Output of a DFT surrogate for known or invented materials

Cu(111) (Fm3̄m)/SiO₂(100) (I4̄2d) interface; ML-r²SCAN+rVV10 with HSE06 band edges (remark: this method failed a lab check); Schottky barrier Φ_n: 3.49 eV
C₉H₁₀N₄O₄ [P1̄, triclinic], neutral O vacancy, μ_O at the O-rich limit; ML-r²SCAN+rVV10; ΔE_f: 1.47 eV
Hf3GeO8 [P-43m], Nb on Hf's site; ML-r²SCAN with HSE06 band edges (remark: further charges may be stable); (+1/0) defect level above the top of the valence band: 3.28 eV
Pt₂B(0001) (P6₃/mmc)/LaCuO₂(011̄2) (R3̄m) interface; ML-r²SCAN+rVV10 with HSE06 band edges (remark: this method failed a lab check); Schottky barrier Φ_n: 1.96 eV
Fr2NaGdHF5 [P3m1]; ML-HSE06; predicted VBM–CBM gap: 5.75 eV
Pd₂La₃O₆ [I4/mmm, tetragonal]; ML-r²SCAN; enthalpy of formation: -2.65 eV/atom
Rh₃Ag₃Se₈ [Cm, monoclinic]; ML-r²SCAN; predicted VBM–CBM gap: 0.00 eV
melt-quenched amorphous Ti₀.₅₇Si₀.₄₃O₂; ML-r²SCAN with HSE06's shift (remark: a learned potential made the glass; this method failed a lab check); predicted Tauc bandgap E_g: 4.41 eV
CuMn₂Ge₂ [Pmc2₁, orthorhombic]; ML-r²SCAN; enthalpy of formation: -0.06 eV/atom
CeFe4Si2 [Pnnm], neutral Si vacancy, Si-rich; ML-r²SCAN; ΔE_f: 2.93 eV
melt-quenched amorphous As₆₂Ga₂₅Se₁₃; an ML model of a learned potential; specific mass: 4.71 g/cm3
Ir(001) on top of SrO-ended SrTiO₃(001); ML-r²SCAN+rVV10 with HSE06 band edges; Schottky barrier Φ_n: 1.02 eV